ML estimates.

Calculations on a P_Se center in Cu₂CdGeTe₂Se₂ [C2] (in the growth that favours it most) with ML-r2SCAN+rVV10 with HSE06 band edges (remark: further charges may be stable) yield a formation energy at the VBM for charge state -1 of 1.3 eV. With ML-r2SCAN with HSE06 band edges, we obtain for a Nb_Ti center in monoclinic bismuth titanate (in the growth that favours it most) (remark: further charges may be stable) a formation energy at the VBM for charge state -1 of 5.4 eV. Calculations on a Hᵢ center in ordered AgGa₀.₅Al₀.₅Se₂ [I4̄] (in the growth that favours it most) with ML-r2SCAN+rVV10 with HSE06 band edges (remark: further charges may be stable) yield a formation energy at the VBM for charge state -1 of 3.2 eV. Calculations on a Si_As center in zinc monoarsenide [Pbca] (in the growth that favours it most) with ML-r2SCAN with HSE06 band edges (remark: further charges may be stable) yield a formation energy at the VBM for charge state -1 of 1.4 eV. Calculations on an Al_Li center in LiAlGeSn₄ [I4̄] (in the growth that favours it most) with ML-r2SCAN with HSE06 band edges (remark: further charges may be stable) yield a formation energy at the VBM for charge state -1 of 2.3 eV. Calculations on Te on Hg's site in HgBeTe2 [I-42d] (in the growth that favours it most) with ML-r2SCAN+rVV10 with HSE06 band edges (remark: further charges may be stable) yield a formation energy at the VBM for charge state -1 of 3.1 eV. With ML-r2SCAN+rVV10 with HSE06 band edges, we obtain for a V_As center in ordered InAs₀.₇₅P₀.₂₅ [Pmm2] (in the growth that favours it most) (remark: further charges may be stable) a formation energy at the VBM for charge state -1 of 2.8 eV. Calculations on a Co_Be center in Cu₂BeSnS₄ [I4̄2m] (in the growth that favours it most) with ML-r2SCAN with HSE06 band edges (remark: further charges may be stable) yield a formation energy at the VBM for charge state -1 of 1.4 eV. Calculations on a N_O center in X1-YSO (in the growth that favours it most) with ML-r2SCAN with HSE06 band edges (remark: further charges may be stable) yield a formation energy at the VBM for charge state -1 of 4.6 eV. With ML-r2SCAN with HSE06 band edges, we obtain for an Ir_Ta center in TaVO₅ [P2₁/c] (in the growth that favours it most) (remark: further charges may be stable) a formation energy at the VBM for charge state -1 of 3.7 eV. With ML-r2SCAN with HSE06 band edges, we obtain for As on Si's site in SiO2 [C2/c] (in the growth that favours it most) (remark: further charges may be stable) a formation energy at the VBM for charge state -1 of 6.5 eV. Calculations on a N_O center in lead tellurite [Pnma] (in the growth that favours it most) with ML-r2SCAN+rVV10 with HSE06 band edges (remark: further charges may be stable) yield a formation energy at the VBM for charge state -1 of 4.9 eV. With ML-r2SCAN with HSE06 band edges, we obtain for a Te_S center in Na₂Cu₄S₃ [C2/m] (in the growth that favours it most) (remark: further charges may be stable) a formation energy at the VBM for charge state -1 of 1.7 eV. With ML-r2SCAN with HSE06 band edges, we obtain for a Ni_Hg center in ordered Hg₀.₅Zn₀.₅S [Pmn2₁] (in the growth that favours it most) (remark: further charges may be stable) a formation energy at the VBM for charge state -1 of 1.9 eV. With ML-r2SCAN with HSE06 band edges, we obtain for a Gd_Al center in ordered CuAlTe₀.₅S₁.₅ [C2] (in the growth that favours it most) (remark: further charges may be stable) a formation energy at the VBM for charge state -1 of 4.0 eV. With ML-r2SCAN with HSE06 band edges, we obtain for a Hᵢ center in CaAl₄S₇ [Pmn2₁] (in the growth that favours it most) (remark: further charges may be stable) a formation energy at the VBM for charge state -1 of 4.2 eV. With ML-r2SCAN+rVV10 with HSE06 band edges, we obtain for an As_S center in FeSn₂GeS₄ [P1] (in the growth that favours it most) (remark: further charges may be stable) a formation energy at the VBM for charge state -1 of 1.3 eV. Calculations on a Li_Mg center in ordered Mg₀.₂Cd₀.₈Te [R3m] (in the growth that favours it most) with ML-r2SCAN+rVV10 with HSE06 band edges (remark: further charges may be stable) yield a formation energy at the VBM for charge state -1 of 1.0 eV. Calculations on a Rb_Ba center in barium ditelluride [P6₃/mmc] (in the growth that favours it most) with ML-r2SCAN+rVV10 with HSE06 band edges (remark: further charges may be stable) yield a formation energy at the VBM for charge state -1 of 0.7 eV. With ML-r2SCAN with HSE06 band edges, we obtain for a V_Cs center in Cs₃K₂BiW₄O₁₆ [Cc] (in the growth that favours it most) (remark: further charges may be stable) a formation energy at the VBM for charge state -1 of 2.8 eV. Calculations on a Bᵢ center in RaB₆ [Pm3̄m] (in the growth that favours it most) with ML-r2SCAN with HSE06 band edges (remark: further charges may be stable) yield a formation energy at the VBM for charge state -1 of 6.0 eV. With ML-r2SCAN with HSE06 band edges, we obtain for S on B's site in MgBiBS4 [C2/m] (in the growth that favours it most) (remark: further charges may be stable) a formation energy at the VBM for charge state -1 of 2.4 eV. Calculations on a Zr_Ho center in Na₃Ho₃Cd₃SnTe₁₀ [C2/c] (in the growth that favours it most) with ML-r2SCAN+rVV10 with HSE06 band edges (remark: further charges may be stable) yield a formation energy at the VBM for charge state -1 of 2.2 eV. With ML-r2SCAN with HSE06 band edges, we obtain for an Al_Mg center in Mg₂ZnS₃ [Cc] (in the growth that favours it most) (remark: further charges may be stable) a formation energy at the VBM for charge state -1 of 5.5 eV. With ML-r2SCAN with HSE06 band edges, we obtain for a V_As center in GdBe₃As₃ [R3̄] (in the growth that favours it most) (remark: further charges may be stable) a formation energy at the VBM for charge state -1 of 3.5 eV. Calculations on manganese replacing yttrium in YOF [P21/c] (growth conditions most conducive to defect formation) with ML-r2SCAN with HSE06 band edges (remark: further charges may be stable) yield a formation energy at the VBM for charge state -1 of 4.4 eV. Calculations on a F_Se center in IrSbSe [P2₁3] (in the growth that favours it most) with ML-r2SCAN with HSE06 band edges (remark: further charges may be stable) yield a formation energy at the VBM for charge state -1 of 4.0 eV. With ML-r2SCAN with HSE06 band edges, we obtain for a Hᵢ center in CaW(LaO₃)₂ [R3̄] (in the growth that favours it most) (remark: further charges may be stable) a formation energy at the VBM for charge state -1 of 3.2 eV. Calculations on C on N's site in Sr2CaBN3 [P4/mmm] (in the growth that favours it most) with ML-r2SCAN with HSE06 band edges (remark: further charges may be stable) yield a formation energy at the VBM for charge state -1 of 2.1 eV. With ML-r2SCAN with HSE06 band edges, we obtain for a V_O center in B₃ScO₆ [Cmc2₁] (in the growth that favours it most) (remark: further charges may be stable) a formation energy at the VBM for charge state -1 of 7.9 eV. Calculations on an O_F center in ZnAu₂F₈ [P2₁/c] (in the growth that favours it most) with ML-r2SCAN with HSE06 band edges (remark: further charges may be stable) yield a formation energy at the VBM for charge state -1 of 5.3 eV. With ML-r2SCAN with HSE06 band edges, we obtain for a Ca_La center in La₄Zr₃O₁₂ [P1] (in the growth that favours it most) (remark: further charges may be stable) a formation energy at the VBM for charge state -1 of 2.5 eV.